Surrogate-model predictions for known or invented materials:

amorphous Ge<sub>0.23</sub>As<sub>0.08</sub>Te<sub>0.55</sub>Se<sub>0.14</sub> was studied in ML-r2SCAN+rVV10 (remark: a learned potential made the glass), where its formation energy per atom equals 0.03 eV/atom.

SrHf0.5Ti0.5O3/NaSbO3 on LaAl0.75Sc0.25O3(001) was studied in an ML model of a dielectric-dependent hybrid + spin-orbit coupling (remark: this method failed a lab check), where its conduction-band edge of NaSbO<sub>3</sub> above that of SrHf<sub>0.5</sub>Ti<sub>0.5</sub>O<sub>3</sub> equals -1.93 eV.

Within ML-r²SCAN, Ti<sub>4</sub>Pd<sub>3</sub>Au<sub>4</sub> in Cmmm is found to have an enthalpy of formation of -0.50 eV/atom.

Within ML-r²SCAN, the (1 0 0) TiPt<sub>2</sub>Cu surface in I4/mmm is found to have a work function φ of 4.64 eV.

HoOI in Pbcm was studied in ML-r2SCAN+rVV10 (remark: without LO-TO splitting), where its highest Γ-point phonon frequency equals 572 cm^-1.

Within ML-r2SCAN+rVV10, RbAu(110) covered by ErSb(100) (remark: this method failed a lab check) is found to have a W<sub>sep</sub> of 0.69 J/m2.

DyFe2Co2B in Cmm2 was studied in ML-r²SCAN, where its modulus of rigidity (G) equals 77 GPa.

Ti<sub>3</sub>Ir<sub>13</sub> in R-3m was studied in ML-r²SCAN, where its bulk modulus B equals 332 GPa.

Within ML-r²SCAN, ScCr4In2Si2Au3 in C2/m is found to have a bulk modulus B of 99 GPa.

Tl<sub>4</sub>PbBi<sub>3</sub> in I4/mmm was studied in ML-r²SCAN, where its enthalpy of formation equals 0.02 eV/atom.

AgGaS<sub>2</sub>(110) covered by LaGa<sub>2</sub>(0001) was studied in ML-r2SCAN+rVV10 with HSE06 band edges (remark: this method failed a lab check), where its electron barrier height equals 0.42 eV.

Pnma SrCO3(100) on R-3c Ba3W2O9(11-23) was studied in ML-r2SCAN+rVV10 with HSE06 band edges, where its valence-band edge of SrCO<sub>3</sub> above that of Ba<sub>3</sub>W<sub>2</sub>O<sub>9</sub> equals 0.12 eV.

Within ML-r²SCAN, amorphous Fe52B33Cu15 (remark: a learned potential made the glass) is found to have a density of 7.24 g/cm^3.

Within ML-r²SCAN, Y<sub>2</sub>Cu<sub>5</sub>Bi in Pmm2 is found to have an enthalpy of formation of -0.27 eV/atom.

Within ML-r²SCAN, SrAlCo<sub>2</sub>Ge<sub>4</sub> in R-3m is found to have an intraband plasma frequency of 3.53 eV.

Within ML-r²SCAN, LiSb<sub>2</sub>Ge in Fm-3m is found to have a bulk resistivity at room temperature of 26.2 μΩ cm.